Zr6MoRh5 [Cmmm], neutral Rh vacancy, Rh-rich
functional: ML-DFT (r2SCAN)
energy of formation: 2.03 eV

Zr10Mn3Sb7Ru [P4/nmm], neutral Sb vacancy, Sb-rich
functional: ML-DFT (r2SCAN)
energy of formation: 3.09 eV

CsSi25As3 [P3m1, no. 156], neutral V_Cs, at the Cs-rich extreme
functional: ML-DFT (r2SCAN)
energy of formation: 2.29 eV

TbCoGe [Pnma, no. 62], neutral V_Ge, at the Ge-rich extreme
functional: ML-DFT (r2SCAN)
energy of formation: 3.39 eV

CuTa4O11 [P6_322, no. 182], neutral V_O, at the O-rich extreme
functional: ML-DFT (r2SCAN)
energy of formation: 3.14 eV

NbPdTe5 [Pnma, no. 62], neutral V_Te, at the Te-rich extreme
functional: ML-r2SCAN+rVV10
energy of formation: 1.18 eV

Mg3PdZn2 [P4/mmm, no. 123], neutral V_Zn, at the Zn-rich extreme
functional: ML-DFT (r2SCAN)
energy of formation: 0.44 eV

FePd6Au [P4/mmm, no. 123], neutral V_Au, at the Au-rich extreme
functional: ML-DFT (r2SCAN)
energy of formation: 1.51 eV